Surrogate-model predictions

When the Re_Al-Cu_i pair in α-Al2O3 is calculated with ML-estimated HSE06, the charge-neutral pair binding energy is 2.66 eV. When one Sc atom in place of a host Hf atom directly beside the Ta_Hf substitutional defect in polar orthorhombic HfO2 is calculated with ML-predicted HSE06, the binding energy (attraction positive) for Sc_Hf(-1) + Ta_Hf(0) → Sc_Hf–Ta_Hf(-1) is 0.08 eV.